Surrogate-model predictions

According to surrogate HSE06, Be on Hf's site next to interstitial F in monoclinic HfO2 (remark: shallow levels aren't counted) has a ε(-1/-3) referenced to the valence band edge of 2.35 eV. According to ML-predicted HSE06, interstitial Fe next to interstitial Mn in silicon has a neutral-state association energy of 0.57 eV.